Estimated by a model fitted to DFT

Task: estimate the ML-estimated r²SCAN+rVV10 result for I41/amd YSi2(103) on P42/mnm CoF2(100) (remark: this method failed a lab check: work of separation).
Answer: ideal work of separation 1.1 J/m2

Task: estimate the ML-estimated r²SCAN+rVV10 result for P-6m2 WC(10-10) on Pm-3m NbRh3(110).
Answer: ideal work of separation 4.91 J/m2

Task: estimate the ML-estimated r²SCAN+rVV10 result for antifluorite K2S(110) with a monoclinic TaON(100) overlayer.
Answer: ideal work of separation 0.61 J/m2

Q: What does ML-estimated r²SCAN+rVV10 give for cubic InP(100) with an orthorhombic SrNbO3(010) overlayer (remark: this method failed a lab check: work of separation)?
A: The ideal work of separation is 1.68 J/m2.

Q: What does ML-estimated r²SCAN+rVV10 give for tetragonal BiOF(001) with a CsCl-type TmTl(111) overlayer (remark: this method failed a lab check: work of separation)?
A: The ideal work of separation is 1.86 J/m2.

Task: estimate the ML-estimated r²SCAN+rVV10 result for tetragonal BaMoO4(001) with a cubic YPt3(100) overlayer (remark: this method failed a lab check: work of separation).
Answer: ideal work of separation 1.23 J/m2

Task: estimate the ML-estimated r²SCAN+rVV10 result for B2 YAg(111) with a B2 TiRe(100) overlayer.
Answer: ideal work of separation 3.69 J/m2

Task: estimate the ML-estimated r²SCAN+rVV10 result for P63/mcm Sc5Si3(0001) on Pm-3m YbHg(111).
Answer: ideal work of separation 2.1 J/m2

Task: estimate the ML-estimated r²SCAN+rVV10 result for cubic LuMg(100) with a tetragonal Ba2Nb5O9(001) overlayer.
Answer: ideal work of separation 2.39 J/m2

Q: What does ML-estimated r²SCAN+rVV10 give for rhombohedral CsGeI3(11-20) with a hexagonal LaCu2(10-10) overlayer (remark: this method failed a lab check: work of separation)?
A: The ideal work of separation is 1.58 J/m2.

Task: estimate the ML-estimated r²SCAN+rVV10 result for Fm-3m Ir(110) on P63/mcm Hf5Si3(0001).
Answer: ideal work of separation 6.54 J/m2

Task: estimate the ML-estimated r²SCAN+rVV10 result for orthorhombic Ca2Sn(100) with a B2 ErMg(111) overlayer (remark: this method failed a lab check: work of separation).
Answer: ideal work of separation 1.47 J/m2

Q: What does ML-estimated r²SCAN+rVV10 give for monoclinic MoO2(10-1) with a tetragonal V3B2(100) overlayer?
A: The ideal work of separation is 3.27 J/m2.

Task: estimate the ML-estimated r²SCAN+rVV10 result for orthorhombic BiInO3(110) with a pyrite-type CuS2(100) overlayer (remark: this method failed a lab check: work of separation).
Answer: ideal work of separation 0.47 J/m2

Task: estimate the ML-estimated r²SCAN+rVV10 result for RuAl(110) bonded to In2O3(01−12) (corundum structure) (remark: this method failed a lab check: a work of adhesion's change between two substrates).
Answer: ideal work of separation 2.24 J/m2

Q: What does ML-estimated r²SCAN+rVV10 give for cubic Pd16S7(110) with an orthorhombic ScSi(111) overlayer?
A: The ideal work of separation is 3.28 J/m2.

Q: What does ML-estimated r²SCAN+rVV10 give for fcc Au(111) with a cubic BaMoO3(110) overlayer?
A: The ideal work of separation is 1.02 J/m2.

Task: estimate the ML-estimated r²SCAN+rVV10 result for tetragonal Mo3B2(100) with an AlB2-type YSi2(10-10) overlayer.
Answer: ideal work of separation 4.09 J/m2

Q: What does ML-estimated r²SCAN+rVV10 give for cubic CuCl(110) with a tetragonal Rb2HgO2(001) overlayer?
A: The ideal work of separation is 0.21 J/m2.

Task: estimate the ML-estimated r²SCAN+rVV10 result for Pbcn Mo2C(101) on P63/mmc Ti2AlN(0001).
Answer: ideal work of separation 4.88 J/m2

Q: What does ML-estimated r²SCAN+rVV10 give for tetragonal CrO2(100) with a tetragonal Sn(101) overlayer?
A: The ideal work of separation is 1.2 J/m2.

Q: What does ML-estimated r²SCAN+rVV10 give for rhombohedral Al4C3(0001) with a hexagonal Li3As(0001) overlayer?
A: The ideal work of separation is 0.66 J/m2.

Q: What does ML-estimated r²SCAN+rVV10 give for rhombohedral SrZrN2(10-14) with a tetragonal CaMoO4(112) overlayer?
A: The ideal work of separation is 1 J/m2.

Task: estimate the ML-estimated r²SCAN+rVV10 result for R32 Ni3Se2(10-11) on F-43m BeTe(100) (remark: this method failed a lab check: work of separation).
Answer: ideal work of separation 0.62 J/m2